## non-crystalline InO₁.₂₆₅N₀.₁₅₆
ML-r²SCAN+rVV10 results
remark: a learned potential made the glass
gravimetric density: 6.90 g cm⁻³

## amorphous W65Al23Bi12 oxide
ML-r²SCAN+rVV10 results
remark: a learned potential made the glass
gravimetric density: 5.41 g cm⁻³